Output of a DFT surrogate

ML-r²SCAN predicts that orthorhombic Ca-Au-In compound Ca$_{3}$AuIn$_{2}$ in Cmmm has an imaginary dielectric function ε$_{2}$ (interband only) at 1.5 eV of 11.9.
ML-r²SCAN gives Th4Zr6Ti2GaCuSn6 in Amm2 a volume of 23.6 Å3/atom.